Neural-network predictions for materials that may not exist (not first-principles results):

Within ML-r2SCAN, Ba5Mg5Ga4Rh4 (C2/m) is found to have a B0 of 36.8 GPa. Sc2Co3Ir3PdO18 (I-4m2, no. 119) was studied in ML-r2SCAN+U, where its B0 equals 188 GPa. Within ML-r2SCAN+U, Mg3Cr2Zr3O12 (Ia-3d) is found to have a B0 of 157 GPa. Within ML-r2SCAN+rVV10, GdTeI (Pmmn, no. 59) is found to have a B0 of 18.7 GPa. Zn4TiO5 (zinc titanium oxide) (P63/mmc, no. 194) was studied in ML-r2SCAN+U, where its B0 equals 157 GPa. Within ML-r2SCAN+rVV10, Cu8Hg3SnGe4Te8Se8 (C2, no. 5) is found to have a B0 of 59 GPa. Within ML-r2SCAN, Ca3Sc2Zr3O12 (Ia-3d) is found to have a B0 of 110 GPa. Within ML-r2SCAN, Ca3Mg5Zn3Ga10Au6 (P2/m, no. 10) is found to have a B0 of 74 GPa. Hf6Zr3Cr9Fe5W (P4/mmm, no. 123) was studied in ML-r2SCAN, where its B0 equals 117 GPa. Within ML-r2SCAN+U, Na5Mn3As2O10 (P1) is found to have a B0 of 73 GPa. Within ML-r2SCAN, Hf8Ti12Sn15Ge5 (hafnium titanium tin germanide) (Pnma, no. 62) is found to have a B0 of 115 GPa. intermetallic PrMnNi4 (P-6m2, no. 187) was studied in ML-r2SCAN, where its B0 equals 134 GPa.